Machine-learning estimates for possibly hypothetical materials (not calculations).

crystal, space group, method, result
BaOsGa3, Pm-3m, ML-r²SCAN, plasma energy ħω_p 2.7 eV
YRh2Zn, P4/mmm, ML-r²SCAN, plasma energy ħω_p 4.9 eV
Pd9Au2Sb, P4/mmm, ML-r²SCAN, plasma energy ħω_p 3.8 eV
Mn2Al3Cu4Pt4Rh, I-42m, ML-r²SCAN, plasma energy ħω_p 4.0 eV
YScAu4Al2, R-3m, ML-r²SCAN, plasma energy ħω_p 5.2 eV
BaAu7Ge2, Cmmm, "ML-r²SCAN, from the Fermi surface", average plasma frequency ωp 4.5 eV
Mg15In3Ni5Rh16, Cmmm, ML-r²SCAN, plasma energy ħω_p 4.1 eV
HfNb2Mo, P4/mmm, ML-r²SCAN, plasma energy ħω_p 6.2 eV
Y2Sc3Pt4, P21/c, ML-r²SCAN, plasma energy ħω_p 2.0 eV
Ir2Cu2Ni, P4/mbm, ML-r²SCAN, plasma energy ħω_p 4.1 eV
Fe2Pd6Zn, Fmmm, ML-r²SCAN, plasma energy ħω_p 5.5 eV
Ba2AlFe2Rh2, Immm, ML-r²SCAN, plasma energy ħω_p 2.2 eV
Sc4UPa3Te12, Cmcm, ML-r²SCAN+rVV10, plasma energy ħω_p 0.9 eV
HfScAl4Au12, Pmmm, ML-r²SCAN, plasma energy ħω_p 4.7 eV
WMo4Rh5, P4/mmm, ML-r²SCAN, plasma energy ħω_p 7.1 eV
La4In2Ni10Ir5Rh10, P4/n, ML-r²SCAN, plasma energy ħω_p 2.6 eV